Learned estimates of DFT results for possibly hypothetical materials (not first-principles results).

Formula; Space group; Case; Method; Solution energy referenced to the solute's elemental chemical potential [eV]
tin; I4₁/amd, tetragonal; dilute-limit Te incorporation; ML-r²SCAN; -0.13
beta-tungsten; -; dilute-limit Ga incorporation; ML-r²SCAN; 0.50
silver; -; dilute-limit As incorporation; ML-r²SCAN; 0.39
titanium; P6₃/mmc, hexagonal; dilute-limit Cu incorporation; ML-r²SCAN; 0.38
Mo; Im-3m; dilute S solute; ML-r²SCAN; 1.24
niobium; -; dilute-limit Ir incorporation; ML-r²SCAN; -1.84
ruthenium; P6₃/mmc, hexagonal; dilute-limit Al incorporation; ML-r²SCAN; -0.64
β-hafnium; -; dilute-limit Ir incorporation; ML-r²SCAN; -1.07
lithium; Fm-3m, cubic; dilute-limit Ca incorporation; ML-r²SCAN; 0.55